# Output of a DFT surrogate for known or invented materials (not simulated directly)

Compound  Symmetry  Theory  Interband ε2 (5 eV)
YNiZn  P-3  ML-r2SCAN meta-GGA  5.3
SrCo2P2  I4/mmm  ML-r2SCAN meta-GGA  7.1